Predictions of a model fitted to DFT:

We ran ML-DFT (r2SCAN) on AcIr2Ga4 in Pnma and found that its bulk modulus is 121 GPa.
We ran an ML model of the study of adsorption in HSE06 (starting from r2SCAN's structures) on a (10-10)-oriented surface of ScTa2C2 in P-62c and found that its nitrogen adsorption energy calculated with the HSE06 hybrid functional is -2.7 eV.
We ran ML-DFT (r2SCAN) on a (001)-oriented surface of Ti2AgAl in P4/mmm and found that its electron work function is 4.1 eV.
We ran ML-DFT (PBEsol) on Mn3Ta5 in Cmmm and found that its ΔHf is -0.1 eV/atom.
We ran ML-DFT (r2SCAN) on Ca3AlGeBiMoO10 in P2 and found that its ΔHf is -2.6 eV/atom.
We ran ML-DFT (r2SCAN) on sulfur dissolved at low concentration in hexagonal close-packed tungsten and found that its solution energy relative to the elemental solute is 2.7 eV.
We ran ML-r2SCAN+rVV10 on GePO3F in P2_1/c (for T = 300 K) and found that its κL (isotopically pure) is 1.9 W m-1 K-1.
We ran ML-HSE06 with spin–orbit coupling on Cd0.875Zn0.125Se/Al0.125Ga0.875As0.8125Sb0.1875 (substrate: GaSb(110)) (remark: this method failed a lab check) and found that its barrier height for holes going from Zn0.125Cd0.875Se to Al0.125Ga0.875As0.8125Sb0.1875 is -1.2 eV.
We ran ML-DFT (r2SCAN) on Rh with Sb in solid solution (700 K) and found that its ΔG_seg (bulk → GB) is -0.7 eV.
We ran ML-r2SCAN+rVV10 on K2BeSnTe4 in I-42m and found that its hole mass is 0.7 m₀.
We ran ML-DFT (r2SCAN) on BaHgSe2 in Fmmm (remark: without LO-TO splitting) and found that its top zone-centre optical mode is 238 1/cm.
When the (101) surface of HfNb2Sc4 in I4/mmm is calculated with ML-DFT (r2SCAN), the ΔE_Cl* (r2SCAN) is -3.2 eV.